Estimates for ideal, clean interfaces

## P63/mmc Ti3SiC2(10-12) on Pnma NiSi(111)
ML-r2SCAN+rVV10 results
work of separation: 3.18 J/m²

## TaN(10-10) [P-62m] grown on hexagonal perovskite Ba5Ta4O15(0001)
ML-r2SCAN+rVV10 results
remark: this method failed a lab check: work of separation
work of separation: 2.53 J/m²

## hexagonal Ti(0001) grown on cubic CdF2(111)
ML-r2SCAN+rVV10 results
remark: this method failed a lab check: work of separation
work of separation: 3.02 J/m²

## bct In(101) grown on cubic Ag2MoO4(111)
ML-r2SCAN+rVV10 results
remark: this method failed a lab check: work of separation
work of separation: 0.88 J/m²

## tetragonal Mo3B2(201) grown on hexagonal NbN(10-12)
ML-r2SCAN+rVV10 results
work of separation: 4.5 J/m²

## hcp Er(0001) grown on cubic HfN(100)
ML-r2SCAN+rVV10 results
work of separation: 2.48 J/m²

## cubic Mo3Ge(110) grown on face-centered cubic Th(100)
ML-r2SCAN+rVV10 results
work of separation: 3.62 J/m²

## Fm-3m BaF2(110) on P4/nmm SrHBr(001)
ML-r2SCAN+rVV10 results
work of separation: 0.23 J/m²

## bcc Cr(100) grown on cubic NbC(100)
ML-r2SCAN+rVV10 results
work of separation: 2.69 J/m²

## B2 TmTl(111) grown on orthorhombic AlInN2(100) [wurtzite (11-20)]
ML-r2SCAN+rVV10 results
remark: this method failed a lab check: work of separation
work of separation: 2.46 J/m²

## tetragonal MnIr(112) grown on orthorhombic ScSi(111)
ML-r2SCAN+rVV10 results
work of separation: 3.68 J/m²

## Ga(010) on BN(0001) (layered boron nitride structure)
ML-r2SCAN+rVV10 results
remark: this method failed its lab check
work of separation: 0.29 J/m²

## V(110)–WO3(010) (monoclinic tungsten trioxide type) interface
ML-r2SCAN+rVV10 results
remark: this method failed a lab check: a work of adhesion's change between two substrates
work of separation: 2.99 J/m²

## Cmc21 Si2N2O(110) on Pnna GeAsSe(001)
ML-r2SCAN+rVV10 results
work of separation: 0.67 J/m²

## B2 LiTl(100) grown on tetragonal Fe2B(101)
ML-r2SCAN+rVV10 results
work of separation: 2.22 J/m²

## Pu2C3-type Y2C3(100) grown on tetragonal InGaAs2(001) [zincblende (100)]
ML-r2SCAN+rVV10 results
remark: this method failed a lab check: work of separation
work of separation: 2.01 J/m²